These calculated values have been blurred a little, so none is exact.

The approximate r²SCAN data give the lowest energy found relative to the nearest-neighbour configuration for defects 4.5 Å apart in charge state 0 for N-site As next to N-site As in hexagonal GaN as -0.3 eV.
Approximate r²SCAN predicts the lowest energy found relative to the nearest-neighbour configuration for defects 4.36 Å apart in charge state 0 for Si-site Al next to Si-site vanadium in 4H-SiC (P63mc) to be about 0.22 eV.
The predicted lowest energy found relative to the nearest-neighbour configuration for defects 4.5 Å apart in charge state +2 for N-site O next to N-site O in wurtzite GaN, using approximate r²SCAN, is about -0.1 eV.
Checked the approximate r²SCAN lowest energy found relative to the nearest-neighbour configuration for defects 3.65 Å apart in charge state +1 for O-site S next to Ga-site Ti in monoclinic Ga2O3 and got about -0.43 eV.
As for O-site F next to Ti-site Nb in anatase TiO2 (I41/amd), the lowest energy found relative to the nearest-neighbour configuration for defects 3.87 Å apart in charge state +2 with approximate r²SCAN comes out at -0.2 eV.
Within the approximate r²SCAN approximation, the lowest energy found relative to the nearest-neighbour configuration for defects 4.52 Å apart in charge state -1 for O-site F next to Ti-site Mg in rutile TiO2 (remark: sensitive to the host's soft mode) takes the value about 0.54 eV.
Applied to substitutional Ga next to substitutional P in diamond-cubic Ge (Fd-3m), approximate r²SCAN gives the lowest energy found relative to the nearest-neighbour configuration for defects 4.01 Å apart in charge state 0 as 0.19 eV.
For reference, the approximate r²SCAN lowest energy found relative to the nearest-neighbour configuration for defects 4.36 Å apart in charge state +2 for C-site S next to a vacancy on the C sublattice in 4H-SiC is 0.57 eV.
The lowest energy found relative to the nearest-neighbour configuration for defects 4.37 Å apart in charge state -2 that approximate r²SCAN assigns to Be on Al's site next to C on N's site in wurtzite AlN (P63mc) is -0.26 eV.
In this work, the lowest energy found relative to the nearest-neighbour configuration for defects 3.61 Å apart in charge state -1 for Si-site Be next to C-site N in 4H-SiC at the approximate r²SCAN level is 0.8 eV.
Going by approximate r²SCAN, the lowest energy found relative to the nearest-neighbour configuration for defects 3.43 Å apart in charge state -2 for Al-site Ca next to O-site N in corundum (Al2O3) should be -0.96 eV.
For a system consisting of O-site C next to Hf-site Ti in HfO2 (Pca21), the approximate r²SCAN lowest energy found relative to the nearest-neighbour configuration for defects 4.59 Å apart in charge state -2 is about 0.88 eV.
The table lists the approximate r²SCAN lowest energy found relative to the nearest-neighbour configuration for defects 3.85 Å apart in charge state 0 for substitutional In next to substitutional N in diamond cubic Si (Fd-3m) as 1.03 eV.
Using approximate r²SCAN, we find that the lowest energy found relative to the nearest-neighbour configuration for defects 4.34 Å apart in charge state +2 for O-site F next to In-site Si in cubic In2O3 is about 0.87 eV.
For Hf-site Mg next to O-site N in HfO2 (Pca21), the lowest energy found relative to the nearest-neighbour configuration for defects 4.07 Å apart in charge state -3 expected from approximate r²SCAN is about -0.5 eV.
Entry for N-site As next to Ga-site Mg in wurtzite GaN (remark: As_N–Mg_Ga can rearrange into a lower defect): approximate r²SCAN lowest energy found relative to the nearest-neighbour configuration for defects 3.74 Å apart in charge state -1 = about -0.5 eV.
